Estimates, from a fitted model

For each compound: ML-estimated band gap [eV]; ML-estimated formation enthalpy [eV/at.]; ML-estimated Young's modulus [GPa]; ML-estimated fusion temperature [K]; ML-estimated thermal conductivity κ [W/(m K)]
Al<sub>0.98</sub>B<sub>0.02</sub>Sb | 1.55 -0.23 77 1233 26.2
MnAg2GeTe4 (Pmn21) | 0.77 -0.20 35.3 892 0.68
Ce<sub>8</sub>In<sub>2</sub>S<sub>15</sub> | 1.56 -2.1 80 1823 1.02
AsCuHgSe<sub>3</sub> (Cc) | 1.01 -0.20 43.5 769 0.67
Cd<sub>2</sub>OSb<sub>2</sub>Sr<sub>2</sub> | 0.92 -1.2 69 1361 1.13
GeSi0.5C0.5 | 1.41 0.06 213 1445 46.1
Se<sub>3</sub>Sr | 1.55 -1.1 53 1073 1.16
P<sub>2</sub>S<sub>8</sub>Sn<sub>3</sub> | 2.36 -0.43 30.5 857 1.09
NaAlC4O4 | 4.23 -1.3 47.6 957 4.10
Mn0.05Fe0.95Cu2SnSe4 | 1.15 -0.35 58 963 2.32
Li0.94GaAg0.06Ge2Se6 | 2.48 -0.63 41.6 935 1.04
LaNaO<sub>12</sub>P<sub>4</sub> | 7.76 -2.8 77 1191 2.34
Rb<sub>2</sub>Mn<sub>0.5</sub>Co<sub>0.5</sub>Se<sub>2</sub>O<sub>6</sub> | 3.29 -1.5 49.2 965 1.29
KO<sub>10</sub>SbSiW<sub>2</sub> | 3.55 -2.3 80 1186 1.63
P0.8V1.2O5 | 2.48 -2.4 101 913 4.96
C<sub>6</sub>Cl<sub>5.7</sub>Br<sub>0.3</sub> | 3.77 -0.12 13.1 524 2.17